Estimates for ideal, clean interfaces

When a P6/mmm yttrium diboride (101̄1)/P6₃/mmc Ti₂GaN (0001) junction is calculated with estimated r²SCAN+rVV10, the work of interfacial separation is 3.66 J m⁻².
We ran estimated r²SCAN+rVV10 on a Pnma dinickel silicide (101)/Pm3̄m scandium trialuminide (110) junction and found that its work of interfacial separation is 3.44 J m⁻².
We ran estimated r²SCAN+rVV10 on a C2/c bismuth vanadate (010)/F4̄3m copper(I) chloride (100) junction and found that its work of interfacial separation is 0.74 J m⁻².
When a Fm3̄m mercury polonide (110)/I4̄ trinickel phosphide (110) junction is calculated with estimated r²SCAN+rVV10, the work of interfacial separation is 1.74 J m⁻².
We ran estimated r²SCAN+rVV10 on a R3̄m thallium bismuth sulfide (0001)/Pnma molybdenum trioxide (100) junction and found that its work of interfacial separation is 0.38 J m⁻².
We ran estimated r²SCAN+rVV10 on a P2₁3 cobalt monosilicide (110)/R3̄m RbHoSe₂ (101̄4) junction (remark: this method failed a lab check: work of separation) and found that its work of interfacial separation is 0.81 J m⁻².
We ran estimated r²SCAN+rVV10 on a Fm3̄m Co₂MnSi (110)/R3̄m KYS₂ (101̄4) junction (remark: this method failed a lab check: work of separation) and found that its work of interfacial separation is 1 J m⁻².
When a Pnma thorium diselenide (001)/C2/c bismuth dioxide (111̄) junction is calculated with estimated r²SCAN+rVV10, the work of interfacial separation is 1.48 J m⁻².
When an Imm2 copper germanium telluride (101)/R3̄m Ca₂AsI (0001) junction is calculated with estimated r²SCAN+rVV10 (remark: this method failed a lab check: work of separation), the work of interfacial separation is 0.26 J m⁻².
We ran estimated r²SCAN+rVV10 on a C2/m zinc pyrovanadate (110)/P1̄ magnesium pyrovanadate (010) junction and found that its work of interfacial separation is 1.07 J m⁻².
We ran estimated r²SCAN+rVV10 on a P6₃/mcm Hf₅Si₃ (101̄0)/Pnma antimony selenide (101) junction (remark: this method failed a lab check: work of separation) and found that its work of interfacial separation is 2.72 J m⁻².
We ran estimated r²SCAN+rVV10 on Pnma IrSi(011) on Pnma SrRuO3(010) and found that its work of interfacial separation is 2.44 J m⁻².